ML-r2SCAN meta-GGA gives Mg<sub>4</sub>Ni<sub>3</sub>Ge<sub>12</sub>Pd in P4/mmm a lowest plasmon of 16.5 eV. ML-r2SCAN meta-GGA predicts that Cu<sub>7</sub>Ca<sub>2</sub>Si in P-4m2 has a lowest plasmon of 12.3 eV. ML-r2SCAN meta-GGA gives Sr8Sn in I4/mmm a lowest plasmon of 7.5 eV. ML-r2SCAN meta-GGA gives In<sub>2</sub>AlPd<sub>3</sub>Zr<sub>3</sub> in Amm2 a lowest plasmon of 13.7 eV. ML-r2SCAN meta-GGA predicts that Pd<sub>2</sub>NiCa<sub>4</sub>S in R3 has a lowest plasmon of 9.6 eV. ML-r2SCAN meta-GGA predicts that UFe4Cu8 in I4/mmm has a lowest plasmon of 12.0 eV. ML-r2SCAN meta-GGA predicts that AgRhTe4 in Cmcm has a lowest plasmon of 17.0 eV. ML-r2SCAN meta-GGA gives GaPdTb in P-62m a lowest plasmon of 13.7 eV. ML-r2SCAN meta-GGA gives Zr<sub>6</sub>S in P-31c a lowest plasmon of 17.0 eV. ML-r2SCAN meta-GGA gives Ti<sub>4</sub>N<sub>4</sub>F in I4/mmm a lowest plasmon of 9.0 eV. ML-r2SCAN meta-GGA gives Ti2PdCuGa2 in P-6m2 a lowest plasmon of 15.0 eV. ML-r2SCAN+rVV10 predicts that Nb<sub>2</sub>SrP in R-3m has a lowest plasmon of 14.9 eV.